Properties predicted by machine learning for real and hypothetical materials (not first-principles results)

Task: estimate the ML-r2SCAN+rVV10 and r2SCAN result for CdON3H6I3 (space group C2/c, monoclinic).
Answer: frequency of the strongest IR mode 2796 cm-1

Task: estimate the ML-r2SCAN+rVV10 and r2SCAN result for Ag2GeTeS2 (space group Imm2, orthorhombic).
Answer: frequency of the strongest IR mode 379 cm-1

Task: estimate the ML-r2SCAN+U and HSE06 result for Co(SeO4)F (space group P-1).
Answer: frequency of the strongest IR mode 855 cm-1

Task: estimate the ML-r2SCAN result for SrFeSi2Pb3O11 (space group I41/amd, tetragonal).
Answer: frequency of the strongest IR mode 853 cm-1

Task: estimate the ML-r2SCAN+rVV10 and r2SCAN result for Al3In4GaSb8 (space group P-1, triclinic).
Answer: frequency of the strongest IR mode 294 cm-1

Task: estimate the ML-r2SCAN and HSE06 result for FrBaNF8 (space group P-1, triclinic).
Answer: frequency of the strongest IR mode 976 cm-1

Task: estimate the ML-r2SCAN result for LiSrN (space group Pnma, orthorhombic).
Answer: frequency of the strongest IR mode 359 cm-1

Q: What does ML-r2SCAN give for HfBaCl6 (space group Fm-3m)?
A: The frequency of the strongest IR mode is 290 cm-1.

Q: What does ML-r2SCAN give for Sr5P3F (space group I4/mcm, tetragonal)?
A: The frequency of the strongest IR mode is 206 cm-1.

Q: What does ML-r2SCAN+rVV10 and r2SCAN give for Rb3Au3In2 (space group R-3m, rhombohedral)?
A: The frequency of the strongest IR mode is 139 cm-1.

Task: estimate the ML-r2SCAN+U and HSE06 result for V25ScO40 (space group P23).
Answer: frequency of the strongest IR mode 455 cm-1

Q: What does ML-r2SCAN give for SrAl5O7F3 (space group P-1, triclinic)?
A: The frequency of the strongest IR mode is 675 cm-1.

Q: What does ML-r2SCAN give for Sr2Cu2OSeF2 (space group P4mm)?
A: The frequency of the strongest IR mode is 339 cm-1.

Q: What does ML-r2SCAN give for Y3Ga2Rh3O12 (space group P3, trigonal)?
A: The frequency of the strongest IR mode is 480 cm-1.

Task: estimate the ML-r2SCAN result for Ba2CuTeO6 (space group Fm-3m, cubic).
Answer: frequency of the strongest IR mode 429 cm-1

Q: What does ML-r2SCAN+rVV10 and r2SCAN give for Ra(OH)I (space group Pnma)?
A: The frequency of the strongest IR mode is 542 cm-1.

Q: What does ML-r2SCAN give for Sr2Ca2As2O (space group I4/mmm, tetragonal)?
A: The frequency of the strongest IR mode is 336 cm-1.

Q: What does ML-r2SCAN+rVV10 and r2SCAN give for Ba3Se2Te (space group P-3m1)?
A: The frequency of the strongest IR mode is 111 cm-1.

Task: estimate the ML-r2SCAN result for SrGe(PO4)2 (space group C2/c, monoclinic).
Answer: frequency of the strongest IR mode 977 cm-1

Task: estimate the ML-r2SCAN and HSE06 result for Na3Y3US8 (space group R-3m).
Answer: frequency of the strongest IR mode 204 cm-1

Task: estimate the ML-r2SCAN and HSE06 result for Dy2Re2O7 (space group Fd-3m, cubic).
Answer: frequency of the strongest IR mode 509 cm-1

Q: What does ML-r2SCAN+rVV10 and r2SCAN give for BaAl2Se2S2 (space group Cccm)?
A: The frequency of the strongest IR mode is 382 cm-1.

Q: What does ML-r2SCAN+rVV10 and r2SCAN give for Li2CaMgP2 (space group P3m1, trigonal)?
A: The frequency of the strongest IR mode is 326 cm-1.

Task: estimate the ML-r2SCAN result for Ca3Zn3W2O12 (space group Ia-3d, cubic).
Answer: frequency of the strongest IR mode 469 cm-1

Q: What does ML-r2SCAN give for Cd2TiS4 (space group I-42m, tetragonal)?
A: The frequency of the strongest IR mode is 381 cm-1.

Q: What does ML-r2SCAN give for K3Gd2InF12 (space group C2/m, monoclinic)?
A: The frequency of the strongest IR mode is 340 cm-1.

Q: What does ML-r2SCAN give for SrPdF4 (space group I4/mcm, tetragonal)?
A: The frequency of the strongest IR mode is 458 cm-1.

Q: What does ML-r2SCAN and HSE06 give for PtC4O6 (space group Pnnm)?
A: The frequency of the strongest IR mode is 1920 cm-1.

Q: What does ML-r2SCAN give for AlCr7O12 (space group R3, rhombohedral)?
A: The frequency of the strongest IR mode is 513 cm-1.

Task: estimate the ML-r2SCAN and HSE06 result for Ba2Gd(SeO3)2F3 (space group Pbcn, orthorhombic).
Answer: frequency of the strongest IR mode 678 cm-1

Q: What does ML-r2SCAN give for SrGeOF4 (space group Pbcm, orthorhombic)?
A: The frequency of the strongest IR mode is 597 cm-1.

Q: What does ML-r2SCAN give for Na8ZnCd3Sn4S16 (space group Cm)?
A: The frequency of the strongest IR mode is 280 cm-1.